junction between Al0.125Ga0.875As0.8125P0.1875 and Si0.03125Ge0.84375Sn0.125 on GaAs(001)
functional: ML-HSE06+SOC
remark: this method failed a lab check
hole barrier from the first layer into the second: -0.94 eV

NbGa26As27 (niobium gallium arsenide) in F-43m
functional: ML-r2SCAN and r2SCAN+rVV10
static dielectric constant: 14.0

AlGaAg6Ge4 (aluminum gallium silver germanide) in Pmma
functional: ML-r²SCAN
shear modulus: 24.7 GPa

Cr6MgPt intermetallic in Pmna
functional: ML-r²SCAN
plasma frequency: 1.99 eV

InAs (100)–Pd3B interface
functional: ML-r²SCAN
interface energy: 0.45 J/m²

SrLa4Au5 intermetallic in P4/mmm, neutral missing gold atom (V_Au), at the Au-rich extreme
functional: ML-r²SCAN
formation energy: 1.60 eV

Th3OsTe2 (thorium osmium telluride) in C2/m, (10-1) facet
functional: ML-r2SCAN+rVV10
work function: 3.42 eV

Li2LaV2O6 (lithium lanthanum vanadium oxide) in Pnma
functional: ML-PBEsol
shear modulus: 84 GPa

a-Hf-Ge (47 at.% Ge, balance Hf)
functional: ML-r2SCAN+rVV10
remark: a learned potential made the glass
density: 11.22 g/cm³

BaSi6N8 in Imm2, selenium interstitial defect (Se_i), growth conditions giving the lowest defect formation energy
functional: ML-r2SCAN with HSE06 band edges
remark: further charges may be stable
formation energy with Fermi level in mid gap: 6.24 eV

amorphous SiO2–HfO2 dielectric stack incorporating a layer of Ba–Zr–O with cation fractions of 50% Ba and 50% Zr
functional: ML-r²SCAN
remark: a learned potential made the glass; this method failed a lab check; the HfO2 is largely crystalline
threshold shift: -0.860 V

amorphous titanium zinc oxide (Ti0.84Zn0.16O1.84)
functional: ML-r2SCAN+rVV10
remark: a learned potential made the glass
density: 4.14 g/cm³

amorphous SiO2/HfO2 with an oxide layer of 75% Ba and 25% In
functional: ML-r²SCAN
remark: a learned potential made the glass; this method failed a lab check; the HfO2 is largely crystalline
threshold shift: -1.149 V

RuAl (110) on top of LiCl (001) (rock salt structure)
functional: ML-r2SCAN+rVV10
remark: this method failed a lab check
work of separation: 0.44 J/m²

Nb3SiS6 in Cm
functional: ML-r²SCAN
shear modulus: 46.6 GPa

a-TeScON (29.3 at.% Te, 8.3 at.% Sc, 44.9 at.% O and 17.5 at.% N)
functional: ML-HSE06
remark: a learned potential made the glass
predicted gap with tail states: 2.82 eV

Gd2BiO2 (001) deposited on Li3Sb (110), fit 4
functional: ML-r2SCAN+rVV10
remark: this method failed a lab check
work of separation: 1.53 J/m²

CuNbMoO6 (copper niobium molybdenum oxide) in P1
functional: ML-HSEsol
predicted band gap: 1.91 eV

BaRh6GeSi3 in P-6m2
functional: ML-r²SCAN
predicted band gap: 0.00 eV

Si (111)–ScH2 interface, with Ag segregation
functional: ML-r²SCAN
interface energy: 0.74 J/m²

Li2CoSnS4 in Pc, (101) surface
functional: ML-r2SCAN+rVV10
ionization energy: 5.63 eV

AgCrSnS4 in P2
functional: ML-r²SCAN
hole mass: 1.07 m_e

MgTiB2O6 in P2/m, (100) facet
functional: ML-r²SCAN
surface energy: 0.83 J/m2

BiAsAu2Se6 in Cm
functional: ML-r2SCAN and r2SCAN+rVV10
electronic permittivity: 16.7

AlN (0001)–Cr interface
functional: ML-r2SCAN with HSE06 band edges
remark: this method failed a lab check
electron barrier: 2.93 eV

BAs (100)/HfS2 (0001) junction
functional: ML-r2SCAN+rVV10 with HSE06 band edges
valence offset (film less substrate): 1.29 eV

BAs (001)–Ni2In interface
functional: ML-r²SCAN
interface energy: 0.40 J/m²

švenekite (CaH4As2O8), (010) facet
functional: ML-r2SCAN+rVV10
ionization energy: 7.76 eV

Ag2U2SiO8F2 in I4_1/amd
functional: ML-r²SCAN
electronic permittivity: 3.82

Cs2Li3NiO4 in Ibam
functional: ML-r2SCAN+U
formation energy: -1.57 eV/atom

Cs3NaTc2O8 (cesium sodium technetium oxide) in C2/m
functional: ML-r2SCANh
remark: without LO-TO splitting
highest zone-center phonon frequency: 915 cm-1

a-AlSiON (19.8 at.% Al, 19 at.% Si, 48.4 at.% O and 12.9 at.% N)
functional: an ML model of a learned potential
density: 2.72 g/cm³